Machine-learning estimates, not calculations

1. tetragonal Cu2CdSnS4(001) with a hexagonal TaSi2(0001) overlayer: ML-estimated r2SCAN+rVV10 (remark: this method failed a lab check: work of separation) work of separation 1.69 J/m²